Surrogate-model predictions

According to ML-estimated HSE06, the I_O-I_O complex in β-Ga2O3 has a binding energy of the complex formed via I_O(+1) + I_O(+1) → I_O–I_O(+2) of -0.25 eV. According to ML-predicted HSE06, the nearest-neighbour pair of Sn occupying one Hf site and an interstitial N atom in monoclinic HfO2 has a Fermi-level-dependent binding energy at the conduction band's bottom of -0.76 eV.